Surrogate-model predictions

Crystal, Method, Remark, Result
Li (110) deposited on SrNbO3 (100), ML-r2SCAN+rVV10, -, work of separation (WoS) 1.1 J m⁻²
ScGe (001) deposited on body-centered cubic W (111), ML-r2SCAN+rVV10, -, work of separation (WoS) 3.6 J m⁻²
SiSe2 (100) deposited on MgAl2O4 (111), ML-r2SCAN+rVV10, -, work of separation (WoS) 0.6 J m⁻²
I-42m Cu2CdSiTe4(001) on Pnnm RuP2(101), ML-r2SCAN+rVV10, -, work of separation (WoS) 1.2 J m⁻²
Y2BiO2 (103) deposited on LaCuO2 (01-12), ML-r2SCAN+rVV10, this method failed a lab check: work of separation, work of separation (WoS) 1.1 J m⁻²
NiSi2 (110) deposited on Fe (110), ML-r2SCAN+rVV10, -, work of separation (WoS) 4.1 J m⁻²
Pm-3m YPd3(100) on P-31m Ta2N(11-2-1), ML-r2SCAN+rVV10, -, work of separation (WoS) 3.9 J m⁻²
HfB2 (0001) deposited on Na2Se (111), ML-r2SCAN+rVV10, this method failed a lab check: work of separation, work of separation (WoS) 1.1 J m⁻²
Pm-3m ZrRu(110) on I-42d CuInSe2(110), ML-r2SCAN+rVV10, this method failed a lab check: work of separation, work of separation (WoS) 2.4 J m⁻²
P4/mmm MnPt(110) on Fd-3m PrPt2(110), ML-r2SCAN+rVV10, -, work of separation (WoS) 3.2 J m⁻²
PdCoO2 (01-12) deposited on SrHg (110), ML-r2SCAN+rVV10, -, work of separation (WoS) 2.1 J m⁻²
NiSi (001) deposited on TiTe2 (0001), ML-r2SCAN+rVV10, -, work of separation (WoS) 0.9 J m⁻²
Na (110) deposited on Zr3AlN (021), ML-r2SCAN+rVV10, -, work of separation (WoS) 1.2 J m⁻²
Pm-3m LaSn3(100) on C2/c Y2GeO5(10-1), ML-r2SCAN+rVV10, this method failed a lab check: work of separation, work of separation (WoS) 1.5 J m⁻²
F-43m ZnTe(110) on Fm-3m CsH(110), ML-r2SCAN+rVV10, -, work of separation (WoS) 1 J m⁻²
TiSi (001) deposited on TiTe2 (0001), ML-r2SCAN+rVV10, -, work of separation (WoS) 1.1 J m⁻²
ZrB12 (111) deposited on LiO (0001), ML-r2SCAN+rVV10, this method failed a lab check: work of separation, work of separation (WoS) 1 J m⁻²
P4/nmm BaHfN2(001) on Pnma Sb2Se3(101), ML-r2SCAN+rVV10, -, work of separation (WoS) 0.5 J m⁻²
Cu (100) deposited on SrCaGe (100), ML-r2SCAN+rVV10, this method failed a lab check: work of separation, work of separation (WoS) 1.2 J m⁻²
Ta2Ni (101) deposited on SrCN2 (11-20), ML-r2SCAN+rVV10, this method failed a lab check: work of separation, work of separation (WoS) 1.3 J m⁻²
Mo3B2 (110) deposited on TiO2 (100) [P4_2/mnm], ML-r2SCAN+rVV10, this method failed a lab check: work of separation, work of separation (WoS) 2.3 J m⁻²
PbS (100) deposited on K2Te (110), ML-r2SCAN+rVV10, -, work of separation (WoS) 0.4 J m⁻²
As2Se3 (010) deposited on SrO (100), ML-r2SCAN+rVV10, -, work of separation (WoS) 0.4 J m⁻²
Ti2AlN (0001) deposited on Ta2Si (211), ML-r2SCAN+rVV10, -, work of separation (WoS) 5 J m⁻²
TiN(001) on Mo2C(110) (ζ-Fe2N structure), ML-r2SCAN+rVV10, "this method has passed no lab check, and failed one on pairs that react", interfacial cleavage energy 3 J m⁻²
YNi2 (100) deposited on NaF (100), ML-r2SCAN+rVV10, this method failed a lab check: work of separation, work of separation (WoS) 0.6 J m⁻²
FePt (101) deposited on TaC (100), ML-r2SCAN+rVV10, -, work of separation (WoS) 2.3 J m⁻²
Nb2AlC (0001) deposited on Ta2C (01-11), ML-r2SCAN+rVV10, -, work of separation (WoS) 5.1 J m⁻²
Hf3AlN (001) deposited on MoP (10-10), ML-r2SCAN+rVV10, -, work of separation (WoS) 3.6 J m⁻²
Zr2Ni (211) deposited on Co2AlSi2 (11-20), ML-r2SCAN+rVV10, -, work of separation (WoS) 3.7 J m⁻²
Na2Te (110) deposited on tetragonal BaTiO3 (110), ML-r2SCAN+rVV10, -, work of separation (WoS) 0.9 J m⁻²
P63/mmc Tm(0001) on Pm-3m CsAu(110), ML-r2SCAN+rVV10, this method failed a lab check: work of separation, work of separation (WoS) 1.4 J m⁻²